{"formula": "P4ON6", "sg": "No. 58", "case": "chlorine incorporated on the oxygen sublattice", "xc": "ML-hybrid DFT (HSE06)", "remark": "further charges may be stable", "(0/+) charge transition level below the CBM [eV]": 3.3}
{"formula": "ordered Sc2Se0.5S2.5", "sg": "No. 12", "case": "fluorine incorporated on the sulfur sublattice", "xc": "ML-hybrid DFT (HSE06)", "remark": "further charges may be stable", "(0/+) charge transition level below the CBM [eV]": 0.0}
{"formula": "MgSnAsP", "sg": "No. 24", "case": "magnesium vacancy", "xc": "ML-r²SCAN with HSE06 band edges", "remark": "further charges may be stable", "(0/+) charge transition level below the CBM [eV]": 1.0}
{"formula": "Ag2ScFeO4", "sg": "No. 164", "case": "tin incorporated on the scandium sublattice", "xc": "ML-hybrid DFT (HSE06)", "remark": "further charges may be stable", "(0/+) charge transition level below the CBM [eV]": 0.2}